Estimates, from a fitted model

For each compound: ML-estimated formation enthalpy [eV/atom]; ML-estimated Young's modulus [GPa]; ML-estimated shear modulus [GPa]; ML-estimated volume per atom [Å³]; ML-estimated bulk modulus [GPa]
K3AuO3, -1.24 40.8 15.7 19.9 34.6
Zn0.72Sb2.28O4, -1.53 57 22.4 15.8 45.2
LaGe3H3Pb7O16, -1.58 56 21.5 15.5 46.9
Cd2P, -0.14 62 23.9 22 63
K5Fe3F14, -2.86 57 23.1 14.5 38.0
K2SBr6, -0.91 19.8 7.8 31 16.4
LaF2, -3.91 85 32.9 16.8 80
Na3AsSe4 (P-42_1c), -0.81 19.2 7.7 25 22.4
Er6MgSi7O24, -3.55 181 68 12.5 162
ReH4VS4, -0.43 39.9 15.7 15.0 26.3
Na8Co5Cl3O18, -1.31 53 21.1 12.9 48.8
W2N, -0.18 385 152 11.9 382
NaBeH3, -0.21 51 22.0 9.8 25.3
ZrTeS, -1.40 53 21.9 26 35.1
Na2ZrO3, -2.88 134 56 12.6 82
ZnN6, 0.52 24.8 9.5 14.4 19.2